Compound  Space group  Case  Theory  E_vac − E_VBM [eV]
Mg2Si2O7 (110) surface  C2/m, #12  -  ML-r2SCAN  7.36
NaAgIn2S4 (101) surface  Imma, #74  -  ML-r2SCAN  4.97
AlAsSe3 (130) surface  Cmc2_1, #36  -  ML-r²SCAN+rVV10  5.65
NaInSi2S6 (11-1) surface  C2/c, #15  -  ML-r2SCAN  6.15
PtSe2  Fd-3m  (331) surface  ML-r2SCAN  5.28
LuLaN2 (100) surface  Pna2_1, #33  -  ML-r2SCAN  2.49
La3Sc5O12 (010) surface  Aea2, #41  -  ML-r²SCAN+U  5.27
PbBi16Se7S16 (10-1) surface  C2, #5  -  ML-r2SCAN  4.94
CaCdSe2  I-42d  (110) surface  ML-r²SCAN+rVV10  5.86
Fr2Pt  Fm-3m  (111) surface  ML-r2SCAN  2.44
Bi5As5P2SeO17 (010) surface  P-1, #2  -  ML-r²SCAN+D4  5.60
GeS2  P21/c  (011) surface  ML-r2SCAN  6.52